# Values estimated by a neural network for real and hypothetical materials

Within ML-r²SCAN, the (01-12) facet of C3GaNSi3 in No. 160 (from the bulk band edges) is found to have an ionization energy of 5.7 eV.
Within ML-r²SCAN, the (0 0 1) facet of BaFTe2Y in No. 123 (from the bulk band edges) is found to have an ionization energy of 4.3 eV.